Properties predicted by machine learning for possibly hypothetical materials:

Mg6VZn2Bi9Pd2O28 (space group C2/c) by ML-r²SCAN => ZPVE 60 meV/atom
barium zirconium borate(0001) surface (space group R-3c, rhombohedral), from the bulk band edges by ML-r²SCAN => electron affinity χ -0.6 eV
BaAgSbSe3 (space group C2/c) by ML-HSE06 => estimated band gap with SOC 1.6 eV
ZrWSe2S2 (space group P-6m2) by ML-r2SCAN+rVV10 shifted to the HSE06 gap => index of refraction at 589 nm for light polarized perpendicular to the c-axis 4.1
Y2Zr21Cu9Sn3C18 (space group P2/m, monoclinic) by ML-r²SCAN => Young's modulus E 204 GPa
KCl(110) (Fm-3m) on a CuSbS2(001) (Pnma) substrate by ML-r2SCAN+rVV10 with HSE06 band edges => conduction band step from CuSbS2 to KCl 2.6 eV
POF3 (space group P212121) by ML-r²SCAN => r²SCAN bandgap excluding SOC 7.5 eV
NiFe3Si8 (space group P4/mmm) by ML-r²SCAN => R(550 nm) 39 %
La3Bi2SbO9 (space group I4/mmm) by ML-r2SCAN shifted to the HSE06 gap+SOC => reciprocal dispersive power 11
Cu5Co4Pd (space group P4/mmm, tetragonal) by ML-r²SCAN => bulk modulus divided by modulus of rigidity 2.7
NiGaCrO4 (space group Imma, orthorhombic) by ML-r2SCAN+U shifted to the HSE06 gap => α at 589 nm (direct transitions only) 0 per μm
In4Co3MoPd3 (space group P4/nmm, tetragonal) by ML-r²SCAN => transport spin polarization 29 %
Sc6Tl3VTe6Se7 (space group Pna2_1, orthorhombic) by ML-r²SCAN => effective mass of the electron polaron 1.8 mₑ
Ac4SiS8 (space group F-43m, cubic) by ML-r2SCAN+rVV10 => vibrational Helmholtz energy A_vib at 1000 K -391 meV/atom
La2AgZn7 (space group P-4m2, tetragonal) by ML-r²SCAN => R(550 nm) 61 %
NiZnGe (space group P4_2/mmc, tetragonal) by ML-r²SCAN => imaginary part of the dielectric constant due to interband transitions at 0.75 eV 27